{"compound": "La3FeTl", "space_group": "P63/mmc, No. 194", "method": "ML-r2SCAN", "Young's modulus [GPa]": 50}
{"compound": "La2ZrPd3", "space_group": "P-3m1", "method": "ML-r2SCAN", "Young's modulus [GPa]": 52}
{"compound": "ZnBe3Te4", "space_group": "R3m, No. 160", "method": "ML-r2SCAN+rVV10", "Young's modulus [GPa]": 91}
{"compound": "CaNiCu2", "space_group": "Cmcm", "method": "ML-r2SCAN", "Young's modulus [GPa]": 88}